Every entry in this file is a machine-learned estimate of what the listed functional would return, not a calculated or measured result. Some random noise has been added.

The entry for the Nb(110)/SrO-terminated cubic perovskite-structured SrTiO₃(001) boundary decorated with 0.55 ML of B (remark: not checked against measurements) records the estimated r2SCAN meta-GGA work of separation after relaxation as 1.34 J m⁻².
In the case of Cd(0001)/molybdenum disilicide-structured MoSi₂(110) with 3.8 atoms/nm² of O between film and substrate (remark: not checked against measurements), the work of separation after relaxation from estimated r2SCAN meta-GGA is 0.48 J m⁻².
Estimated HSE06 hybrid DFT predicts the total binding energy (energy released on assembling the neutral cluster from isolated neutral defects) for a monovacancy with one Be and three In substituted in its first shell in Si (elemental silicon) to be 6.46 eV.
[estimated r²SCAN+rVV10] The work of separation for the interface between Rh(111) and Pt-terminated delafossite-structured PtCoO₂(0001) containing an amount of F equivalent to 0.86 ML (remark: this method has passed no lab check, and failed one on pairs that react) is 2.9 J m⁻².
For a system consisting of an interface holding an amount of N equivalent to 0.25 ML between W(110) and rhombohedral perovskite-structured LaAlO₃(112̄0) (remark: this method failed a lab check: a work of adhesion's change between two substrates), the estimated r²SCAN+rVV10 relaxed work of adhesion is 1.89 J m⁻².
Density functional theory with estimated r2SCAN meta-GGA puts the dopant segregation energy (positive if the dopant prefers the semiconductor interior to every interface site) for a substitutional As atom at the interface between Nb₃Ga₂ and Si(110) (remark: an idealized interface) at -0.72 eV.
The relaxed film-substrate work of separation for the interface between Be(0001) and rutile-structured MgF₂(101) containing 6.9 atoms of Mg per square nanometre (remark: not checked against measurements), according to estimated r2SCAN meta-GGA, is 0.89 J m⁻².
For the Co(0001)/rhombohedral oxyfluoride-structured YOF(0001) interface with 6.7e14 F atoms per square centimetre (remark: this method failed a lab check: a work of adhesion's change between two substrates), we find the estimated r²SCAN+rVV10 relaxed separation energy per unit area to be 0.5 J m⁻².
In the estimated HSE06 hybrid DFT description of interstitial C next to interstitial Cl in 4H-SiC (P63mc), the binding energy of the complex (neutral pair from neutral constituents, isolated defects minus complex) is 0.87 eV.
In estimated r2SCAN meta-GGA, the relaxed work of adhesion associated with rock salt-structured MgO(001) coated with Al(001), with an amount of C equivalent to 0.20 ML at the boundary (remark: not checked against measurements) is 0.5 J m⁻².
Modelling the Ga vacancy neighboring Ga-site Ni in 3C-GaP with estimated HSE06 hybrid DFT, one finds that the binding energy (neutral pair from neutral constituents, positive = bound) is 0.2 eV.
[estimated HSE06 hybrid DFT] The interstitial trapping energy (energy before capture minus energy after, neutral charge states throughout) for diamond cubic elemental silicon (#227) containing interstitial Mo attached to the Ge2V complex is 2.6 eV.
Within estimated HSE06 hybrid DFT, the binding energy of the complex (neutral pair from neutral constituents, isolated defects minus complex) for Cr on Si's site next to interstitial Al in zinc-blende SiGe (F-43m, an ordered alloy) comes to 2.2 eV.
